crystal & functional & electron barrier height [eV] \\
\hline
Ca-terminated orthorhombic perovskite-structured CaZrO3(010) covered by Ta(110) & ML-r2SCAN+rVV10 with HSE06 band edges & 0.90 \\
orthorhombic perovskite-structured SrSnO3(001) covered by Ag(001) & ML-r2SCAN+rVV10 with HSE06 band edges & 0.44 \\
Ca-terminated orthorhombic perovskite-structured CaZrO3(010) covered by Cu3Au(111) & ML-r2SCAN+rVV10 with HSE06 band edges & 2.28 \\
fluorite-structured BaF2(111) covered by Bi(0001) & ML-r2SCAN+rVV10 with HSE06 band edges & 3.86 \\
X1 oxyorthosilicate-structured La2SiO5(−101) covered by Nb(110) & ML-r2SCAN+rVV10 with HSE06 band edges & 1.94 \\
pseudobrookite-structured Ta3N5(011) covered by Ti(0001) & ML-r2SCAN+rVV10 with HSE06 band edges & 0.19 \\
Ca-terminated orthorhombic perovskite-structured CaSnO3(010) covered by Pb(111) & ML-r2SCAN+rVV10 with HSE06 band edges & 0.75 \\
C(110) (diamond type) covered by CuZn(110) & ML-r2SCAN+rVV10 with HSE06 band edges & 4.18 \\
spinel-structured MgAl2O4(001) covered by Nb(110) & ML-r2SCAN+rVV10 with HSE06 band edges & 2.55 \\
Ru(0001) on La2SiO5(−101) (X1 oxyorthosilicate structure) & ML-r2SCAN+rVV10 with HSE06 band edges & 2.82 \\
La-terminated X1 oxyorthosilicate-structured La2SiO5(010) covered by CuAu(101) & ML-r2SCAN+rVV10 with HSE06 band edges & 2.86 \\
SiC(11−20) (4H type) covered by Sn(100) & ML-r2SCAN+rVV10 with HSE06 band edges & 1.50 \\
GeO2(0001) (quartz type) covered by Ag(001) & ML-r2SCAN+rVV10 with HSE06 band edges & 0.22 \\
Al-terminated γ-LiAlO2-structured LiAlO2(101) covered by Zn(0001) & ML-r2SCAN+rVV10 with HSE06 band edges & 2.74 \\
fluorite-structured ThO2(110) covered by Cd(0001) & ML-r2SCAN+rVV10 with HSE06 band edges & 2.90 \\
rutile-structured MgF2(110) covered by Ir(001) & ML-r2SCAN+rVV10 with HSE06 band edges & 3.62 \\